Estimates for ideal, clean interfaces

Formula	Theory	W_sep [J m-2]
W₂C(010) with a Tm(0001) overlayer	ML-predicted r²SCAN+rVV10	4.4